Estimates, from a fitted model

In the case of Ni5Lu2, the room-temperature ML-estimated ΔH_f is -0.35 eV/atom. In the case of Rh7 Si1, the room-temperature ML-estimated ΔH_f is -0.15 eV/atom. In the case of Mn2 Nd2 O7, the room-temperature ML-estimated ΔH_f is -2.82 eV/atom. In the case of Hf4 Mg1 N7 Y1 (P6$_3$mc), the room-temperature ML-estimated ΔH_f is -1.84 eV/atom. In the case of Sb4Pb3F24, the room-temperature ML-estimated ΔH_f is -2.33 eV/atom. In the case of CsAuCl4, the room-temperature ML-estimated ΔH_f is -1.08 eV/atom. In the case of Ti2Nb (P63/mmc), the room-temperature ML-estimated ΔH_f is -0.09 eV/atom. In the case of Ge1 Mn7 O12 (I4$_1$/acd), the room-temperature ML-estimated ΔH_f is -2.03 eV/atom.